Estimated by a model fitted to DFT

compound; method; separation work [J m⁻²]
Pm-3m ZrRu(100) on P42/mnm RuO2(100); ML-r2SCAN+rVV10; 5.36
magnesium diboride (10-10) covered by titanium(10-10); ML-r2SCAN+rVV10; 5.91
Cmcm YGe3(010) on Fm-3m NiSi2(111); ML-r2SCAN+rVV10; 2.4
Ag2BaGeS4(001) covered by osmium monosilicide (100); ML-r2SCAN+rVV10; 1.72